| formula | space group | method | electron band mass [m_e] |
|---|---|---|---|
| BaLa$_2$F$_8$ | C2/m, No. 12 | ML-r2SCAN meta-GGA | 16.2 |
| ordered NaIn$_{0.5}$Ga$_{0.5}$Sn$_2$ | P2$_1$, No. 4 | ML-r²SCAN+rVV10 | 0.211 |
| Li$_4$MgN$_2$ | R$\bar{3}$m, No. 166 | ML-r2SCAN meta-GGA | 0.37 |
| NiAl2HfO6 | R3 | ML-r²SCAN+U | 17.6 |
| C$_7$H$_5$Cl$_2$NS | P2$_1$/c, No. 14 | ML-r²SCAN+rVV10 | 5.0 |
| YBi2O4I | P4/mmm | ML-r2SCAN meta-GGA | 0.246 |
| ClFr$_4$I$_3$ | C2/c, no. 15 | ML-r²SCAN+rVV10 | 0.34 |
| Sr$_4$CrN$_4$ | Pnma, No. 62 | ML-r2SCAN meta-GGA | 2.54 |